Estimates for ideal, clean interfaces

Formula & Theory & Remark & Work of separation [J/m²] \\
\hline
Mo(110) deposited on SnO2-terminated cubic perovskite-type BaSnO$_3$(001) & ML-estimated r2SCAN+rVV10 & this method failed a lab check: a work of adhesion's change between two substrates & 2.49 \\